{"formula": "La2Lu2Zn3Ga17Sn4", "sg": "P31m", "xc": "ML-r2SCAN meta-GGA", "ε2^inter(1 eV)": 80}